Estimates for ideal, clean interfaces

lanthanum oxide (0001) (P-3m1) covered by cobalt digermanide (111) (Cmce); ML-estimated r²SCAN+rVV10 (remark: this method failed a lab check: work of separation); work of separation 0.79 J/m²
sodium sulfide (111) (Fm-3m) covered by NbIr3(100) (Pm-3m); ML-estimated r²SCAN+rVV10 (remark: this method failed a lab check: work of separation); work of separation 0.83 J/m²
RbLaS2(10-14) (R-3m) covered by ThRh3(110) (Pm-3m); ML-estimated r²SCAN+rVV10 (remark: this method failed a lab check: work of separation); work of separation 1.81 J/m²
tungsten diselenide (0001) (P6_3/mmc) covered by holmium arsenide (100) (Fm-3m); ML-estimated r²SCAN+rVV10 (remark: this method failed a lab check: work of separation); work of separation 0.49 J/m²
calcium(111) on hafnium germanate (112); ML-estimated r²SCAN+rVV10 (remark: this method failed a lab check: a work of adhesion's change between two substrates); work of separation 2.65 J/m²
zinc silicon arsenide (100) (I-42d) covered by cobalt aluminate (100) (Fd-3m); ML-estimated r²SCAN+rVV10; work of separation 1.4 J/m²
CaTi2O4(010) (Cmcm) covered by erbium antimonide (100) (Fm-3m); ML-estimated r²SCAN+rVV10; work of separation 1.49 J/m²
I4/mcm CoSn2(100) on Cmce CoGe2(110); ML-estimated r²SCAN+rVV10; work of separation 2.49 J/m²
lead(111) on zirconium disilicide (001); ML-estimated r²SCAN+rVV10 (remark: this method has passed no lab check, and failed one on pairs that react); work of separation 1.25 J/m²
hafnium oxide (001) (P4_2/nmc) covered by cobalt(II,III) oxide (100) (Fd-3m); ML-estimated r²SCAN+rVV10; work of separation 1.82 J/m²
lead sulfide (111) (Fm-3m) covered by titanium disilicide (001) (Fddd); ML-estimated r²SCAN+rVV10 (remark: this method failed a lab check: work of separation); work of separation 0.89 J/m²
Nb2AlC(0001) (P6_3/mmc) covered by zirconium(0001) (P6_3/mmc); ML-estimated r²SCAN+rVV10; work of separation 4.8 J/m²
zirconium(0001) (P6_3/mmc) covered by HfMo2(100) (Fd-3m); ML-estimated r²SCAN+rVV10; work of separation 4.42 J/m²
gold(111) on BaO-terminated barium stannate (001); ML-estimated r²SCAN+rVV10 (remark: this method failed a lab check: a work of adhesion's change between two substrates); work of separation 0.58 J/m²
copper(111) (Fm-3m) covered by molybdenum disilicide (101) (I4/mmm); ML-estimated r²SCAN+rVV10; work of separation 3.53 J/m²
Fm-3m PrH2(110) on Fd-3m LaRh2(110); ML-estimated r²SCAN+rVV10; work of separation 2.44 J/m²
potassium antimonide (10-10) (P6_3/mmc) covered by potassium oxide (111) (Fm-3m); ML-estimated r²SCAN+rVV10; work of separation 0.3 J/m²
RbSmO2(10-11) (R-3m) covered by Sr2PdO3(001) (Immm); ML-estimated r²SCAN+rVV10; work of separation 0.48 J/m²
I4/mcm CuAl2(211) on R-3m RbErS2(10-14); ML-estimated r²SCAN+rVV10 (remark: this method failed a lab check: work of separation); work of separation 0.88 J/m²
rubidium iodide (100) (Fm-3m) covered by TiPtGe(100) (F-43m); ML-estimated r²SCAN+rVV10; work of separation 0.58 J/m²
ThRh3(100) (Pm-3m) covered by niobium diselenide (0001) (P6_3/mmc); ML-estimated r²SCAN+rVV10; work of separation 2.45 J/m²
zinc tin arsenide (110) (I-42d) covered by palladium(111) (Fm-3m); ML-estimated r²SCAN+rVV10 (remark: this method failed a lab check: work of separation); work of separation 2.49 J/m²
potassium auride oxide (100) (Pm-3m) covered by zirconium disilicide (010) (Cmcm); ML-estimated r²SCAN+rVV10 (remark: this method failed a lab check: work of separation); work of separation 1.22 J/m²
Fd-3m LuRh2(110) on Fd-3m YIr2(110); ML-estimated r²SCAN+rVV10; work of separation 5 J/m²
yttrium diboride (10-11) (P6/mmm) covered by copper monotelluride (001) (Pmmn); ML-estimated r²SCAN+rVV10; work of separation 1.17 J/m²
Pm-3m HoHg(100) on Fm-3m NbC(100); ML-estimated r²SCAN+rVV10; work of separation 2.8 J/m²
ZrNi3(10-10) (P6_3/mmc) covered by CuAu(110) (P4/mmm); ML-estimated r²SCAN+rVV10; work of separation 3.48 J/m²
cadmium tin arsenide (110) (I-42d) covered by zinc tin arsenide (110) (I-42d); ML-estimated r²SCAN+rVV10; work of separation 1.46 J/m²
Cmcm TiSi2(010) on Fm-3m Ir2P(100); ML-estimated r²SCAN+rVV10; work of separation 5.52 J/m²
Fm-3m Pt(110) on P213 RuSi(100); ML-estimated r²SCAN+rVV10 (remark: this method failed a lab check: work of separation); work of separation 4.11 J/m²
silicon(100) (Fd-3m) covered by niobium ditelluride (20-1) (C2/m); ML-estimated r²SCAN+rVV10 (remark: this method failed a lab check: work of separation); work of separation 0.86 J/m²
tungsten carbide (11-20) (P-6m2) covered by BaMoO3(111) (Pm-3m); ML-estimated r²SCAN+rVV10; work of separation 3.97 J/m²